Surrogate-model predictions

We ran estimated HSE06 on a defect pair of zirconium-site titanium and hafnium-site lithium in HfZrO₄ [Pc, monoclinic] (ordered alloy structure) and found that its binding energy (isolated defects minus complex) for Li_Hf[1+] + Ti_Zr[0] -> (Li_Hf-Ti_Zr)[1+] is 0.4 eV.